Surrogate-model predictions

compound & symmetry & case & method & migration barrier [eV] \\
\hline
rhombohedral lanthanum aluminum oxide & - & diffusion of interstitial gallium, q=+1 & surrogate r2SCAN meta-GGA & 1.19 \\
zinc-blende cadmium(II) telluride & - & diffusion of interstitial phosphorus, q=+1 & surrogate r2SCAN meta-GGA & 0.58 \\
diamond-cubic germanium & - & migration of the I_{Ge}–V_{Ge} pair, q=-1 & surrogate r2SCAN meta-GGA & 1.45 \\
bulk 2H-molybdenum(IV) sulfide & - & diffusion of interstitial chlorine, q=+1 & ML-estimated r2SCAN meta-GGA & 0.71 \\
wurtzite beryllium monoxide & - & diffusion of interstitial germanium, q=0 & ML-HSE06 hybrid DFT & 0.98 \\
β-gallia & - & diffusion of interstitial chromium, q=+2 & ML-estimated r2SCAN meta-GGA & 0.53 \\
zinc-blende ZnSe & - & diffusion of interstitial titanium, q=+1 & ML-predicted r2SCAN meta-GGA & 1.31 \\
bixbyite scandium(III) oxide & - & migration of the S_{O}–V_{O} pair, q=0 & ML-estimated r2SCAN meta-GGA & 3.13 \\
zinc-blende ZnS & - & diffusion of interstitial fluorine, q=+1 & ML-predicted r2SCAN meta-GGA & 1.24 \\
rhombohedral lithium metatantalate & - & diffusion of interstitial iron, q=+3 & ML-predicted r2SCAN meta-GGA & 2.24 \\
Nb & Im-3m & In migration by the vacancy mechanism, bcc, on Nb's site, paired with a vacancy of Nb & surrogate r2SCAN meta-GGA & 1.09 \\
monoclinic hafnium dioxide & - & diffusion of interstitial scandium, q=+1 & ML-estimated r2SCAN meta-GGA & 2.4 \\
ordered ferroelectric Hf0.5Zr0.5O2 & - & diffusion of interstitial gold, q=+1 & ML-estimated HSE06 hybrid DFT & 1.29 \\
zinc-blende gallium(III) antimonide & - & diffusion of interstitial ruthenium, q=0 & estimated HSE06 hybrid DFT & 0.84 \\
fluorite-type nickel disilicide & - & migration of the Al_{Si}–V_{Si} pair & ML-r2SCAN meta-GGA & 1.8 \\
ZnTe & F-43m & S migration by the vacancy mechanism, zinc-blende, on Te's site, paired with a vacancy of Te, charge 0 & ML-predicted r2SCAN meta-GGA & 1.98 \\
SiC & F-43m & vanadium migration by the interstitial mechanism, 3C, charge +3 & surrogate r2SCAN meta-GGA & 2.97 \\
diamond-cubic carbon & - & migration of the Ga_{C}–V_{C} pair, q=+1 & ML-r2SCAN meta-GGA & 9.26 \\
ZnO & P63mc & Ge migration by the vacancy mechanism, wurtzite, on Zn's site, paired with a vacancy of Zn, charge 0 & ML-predicted r2SCAN meta-GGA & 1.69 \\
ZrO2 & P21/c & Co migration by the interstitial mechanism, monoclinic, charge +2 & surrogate r2SCAN meta-GGA & 3.2 \\
θ-aluminium oxide & - & diffusion of interstitial germanium, q=-2 & estimated r2SCAN meta-GGA & 0.54 \\
rutile germanium oxide & - & diffusion of interstitial boron, q=+1 & estimated r2SCAN meta-GGA & 1.5 \\
wurtzite aluminium nitride & - & diffusion of interstitial carbon, q=0 & ML-estimated r2SCAN meta-GGA & 1.86 \\
hexagonal lanthanum(III) oxide & - & migration of the Se_{O}–V_{O} pair, q=0 & ML-r2SCAN meta-GGA & 2.93 \\
SiO2 & P3221 & P migration by the interstitial mechanism, α-quartz, charge +5 & surrogate r2SCAN meta-GGA & 1.89 \\
zircon-type hafnium(IV) silicate & - & diffusion of interstitial titanium, q=+3 & ML-estimated r2SCAN meta-GGA & 0.77 \\
bcc wolfram & - & migration of the Sb_{W}–V_{W} pair & ML-estimated r2SCAN meta-GGA & 2.31 \\
Cu2O & Pn-3m & Br migration by the interstitial mechanism, cuprite, charge -1 & ML-r2SCAN meta-GGA & 0.22 \\
rutile titanium(IV) oxide & - & diffusion of interstitial manganese, q=+2 & ML-estimated r2SCAN meta-GGA & 0.93 \\
fcc aluminium & - & migration of the Ni_{Al}–V_{Al} pair & estimated r2SCAN meta-GGA & 0.9 \\
GaP & F-43m & Cu migration by the interstitial mechanism, zinc-blende, charge +2 & ML-estimated r2SCAN meta-GGA & 0.58 \\
ZrSiO4 & I41/amd & As migration by the interstitial mechanism, zircon-type, charge +1 & ML-estimated HSE06 hybrid DFT & 0.66 \\